Machine-learning estimates, not calculations

m-HfO<sub>2</sub>, pair made of a W substitutional on Hf and a Na substitutional on Hf | surrogate HSE | pairing energy for (Na<sub>Hf</sub>-W<sub>Hf</sub>)′′′′ from Na<sub>Hf</sub>′′′ + W<sub>Hf</sub>′ (positive if bound): -0.59 eV